CsSmTeS in Imm2 was studied in ML-DFT-HSE06, where its electronic permittivity equals 5.1.
Cs3As2Br6Cl3 in Pc was studied in ML-DFT-HSE06, where its predicted band gap equals 3.0 eV.
Within ML-r2SCAN+rVV10, BiScPt2 in P63/mmc is found to have a shear modulus of 38 GPa.
monolayer WSi2N4 on NbSe2 was studied in ML-r2SCAN+rVV10, where its unrelaxed work of separation equals 0.3 J/m².
The (001) surface of NaNiPO4 in Imma was studied in ML-r2SCAN+U, where its ionization potential equals 6.6 eV.
Within ML-DFT-r2SCAN, a single ruthenium impurity atom in W is found to have a heat of solution from its element of 0.9 eV.
Within ML-DFT-r2SCAN, Y2Cu2Ga15 in R-3m is found to have a shear modulus of 26 GPa.
Within ML-DFT-r2SCAN, GdGe26Si26N in R3m is found to have a predicted band gap of 0.3 eV.